| crystal | symmetry | system | functional | remark | result |
|---|---|---|---|---|---|
| AgPrGe | Pnma, orthorhombic | - | ML-r²SCAN | - | electrical resistivity at 300 K 83 micro-ohm cm |
| Cu4CdZnGe2O8 | P-1 | - | ML-r²SCAN | without LO-TO splitting | top zone-centre optical mode 769 cm^-1 |
| amorphous Si89Y11 oxynitride with 7% N | - | - | an ML model of a learned potential | - | ρ$_{mass}$ 2.57 g/cm^3 |
| BL PdF$_{4}$ | - | - | ML-r2SCAN+rVV10 | this method failed a lab check | work of adhesion (W$_{ad}$) 0.310 J/m² |
| Cu2B2O5 | P-1 | (01-1) surface | ML-r2SCAN+U+rVV10 | - | ionization energy 6.49 eV |
| SrO(001)–Zr(0001) interface | - | - | ML-r2SCAN+rVV10 with HSE06 band edges | - | E$_{c}$ − E$_{F}$ at the interface 0.69 eV |
| BiCa$_{2}$BaAs | P4mm, tetragonal | - | ML-r2SCAN+rVV10 | - | E$_{form}$ -1.18 eV/atom |
| Ca$_{2}$P$_{2}$O$_{7}$ | Fd-3m, cubic | - | ML-r²SCAN | - | electron effective mass 0.45 m₀ |
| CuBSeS | Cc, monoclinic | point defect P$_{\mathrm{S}}$, in the growth environment that most promotes this defect | ML-r2SCAN with HSE06 band edges | further charges may be stable | defect formation energy E^f for a mid-gap Fermi level 0.51 eV |
| AlScSr$_{2}$S$_{5}$ | Cmc2$_{1}$, orthorhombic | point defect Ti$_{\mathrm{Al}}$, in the growth environment that most promotes this defect | ML-r2SCAN with HSE06 band edges | further charges may be stable | defect formation energy E^f for a mid-gap Fermi level 0.39 eV |
| SiO$_{2}$/HfO$_{2}$ (amorphous, oxide dipole layer with Ce/Gd = 75/25) | - | - | ML-r²SCAN | a learned potential made the glass; this method failed a lab check; the HfO2 is largely crystalline | change in threshold voltage -0.478 V |
| SiO$_{2}$/HfO$_{2}$ (amorphous, oxide dipole layer with Ga/Ag = 75/25) | - | - | ML-r²SCAN | a learned potential made the glass; this method failed a lab check; the HfO2 is largely crystalline | change in threshold voltage -0.334 V |
| monolayer HfS2 on Ru(11-20) | - | - | ML-r2SCAN+rVV10 | - | unrelaxed work of adhesion 2.78 J/m² |
| Au$_{7}$Rh (110) surface | Fm-3m, cubic | - | ML-RPBE | - | specific surface energy 0.83 J/m² |
| AgKRb$_{2}$F$_{6}$ | C2/m, monoclinic | - | ML-HSE06 | - | predicted band gap E$_{g}$ 2.83 eV |
| a-HfO$_{2}$/crystalline TaScC$_{2}$ interface, interfacial oxygen 2 nm⁻² | - | - | ML-r²SCAN | a learned potential made the glass | unrelaxed W$_{sep}$ 3.76 J/m² |